Estimates for ideal, clean interfaces

tungsten mononitride (0001) [P-6m2] on a tungsten carbide (11-20) [P-6m2] substrate
functional: ML-estimated r2SCAN+rVV10
ideal work of separation (W_sep): 6.86 J/m^2

platinum(110) [Fm-3m] on a barium peroxide (001) [I4/mmm] substrate
functional: ML-estimated r2SCAN+rVV10
remark: this method failed a lab check: work of separation
ideal work of separation (W_sep): 1.09 J/m^2

Ti3InN(111) [Pm-3m] on a hafnium diselenide (0001) [P-3m1] substrate
functional: ML-estimated r2SCAN+rVV10
remark: this method failed a lab check: work of separation
ideal work of separation (W_sep): 1.25 J/m^2

rhodium silicide (110) [P213] on a barium titanate (100) [P4mm] substrate
functional: ML-estimated r2SCAN+rVV10
remark: this method failed a lab check: work of separation
ideal work of separation (W_sep): 1.58 J/m^2

magnesium diboride (0001) [P6/mmm] on a calcium stannate (0001) [R-3] substrate
functional: ML-estimated r2SCAN+rVV10
remark: this method failed a lab check: work of separation
ideal work of separation (W_sep): 1.03 J/m^2

trinickel silicide (100) [Pm-3m] on an alumina(01-12) [R-3c] substrate
functional: ML-estimated r2SCAN+rVV10
remark: this method failed a lab check: work of separation
ideal work of separation (W_sep): 1.94 J/m^2

titanium aluminide (101) [P4/mmm] on a niobium diarsenide (10-1) [C2/m] substrate
functional: ML-estimated r2SCAN+rVV10
ideal work of separation (W_sep): 2.39 J/m^2

indium(101) [I4/mmm] on an indium fluoride (01-12) [R-3c] substrate
functional: ML-estimated r2SCAN+rVV10
remark: this method failed a lab check: work of separation
ideal work of separation (W_sep): 0.82 J/m^2

P6/mmm NbAu2(11-20) on Pm-3n Mo3Si(110)
functional: ML-estimated r2SCAN+rVV10
ideal work of separation (W_sep): 4.21 J/m^2

aluminum(111) [Fm-3m] on a KSnAs(10-10) [P63mc] substrate
functional: ML-estimated r2SCAN+rVV10
remark: this method failed a lab check: work of separation
ideal work of separation (W_sep): 0.62 J/m^2

Pnma IrSi(101) on P42/ncm AuI(001)
functional: ML-estimated r2SCAN+rVV10
remark: this method failed a lab check: work of separation
ideal work of separation (W_sep): 0.4 J/m^2

P42/mnm MoO2(101) on P42/mnm ZnF2(101)
functional: ML-estimated r2SCAN+rVV10
remark: this method failed a lab check: work of separation
ideal work of separation (W_sep): 2.46 J/m^2